Predictions of a model fitted to DFT for real and hypothetical materials

ML-r2SCAN meta-GGA run on Sc5AsS5(110) in No. 12 finished: surface energy = 0.8 J m-2
ML-r2SCAN meta-GGA run on CaMnNi4(11-21) in No. 187 finished: surface energy = 1.7 J m-2
ML-optB86b-vdW run on CrU2S6(011) in No. 14 finished: surface energy = 0.6 J m-2
ML-r2SCAN meta-GGA run on SrNiAsH(001) in No. 129 finished: surface energy = 0.7 J m-2
ML-r2SCAN+rVV10 run on CdCN2 in I-42d, (100) surface finished: surface energy = 0.6 J m-2
ML-r2SCAN meta-GGA run on Mn2Co3Pd7(10-13) in No. 164 finished: surface energy = 1.6 J m-2
ML-r2SCAN meta-GGA run on Tl14Cu15S21O8(102) in No. 123 finished: surface energy = 0.3 J m-2
ML-r2SCAN+rVV10 run on K2MgSc2S5(0001) in No. 156 finished: surface energy = 0.6 J m-2